{"compound": "BaZrxTi1−xO3 (x = 0.75)/SrSnO3 heterostructure on BaHf0.25Ti0.75O3(001)", "method": "an ML model of a dielectric-dependent hybrid+SOC", "remark": "this method failed a lab check", "E_c(second layer) - E_c(first layer) [eV]": -0.5}
{"compound": "Cd2MnS3", "space_group": "Imm2, No. 44", "method": "ML-DD-RSH-CAM with spin-orbit coupling", "estimated band gap [eV]": 3.2}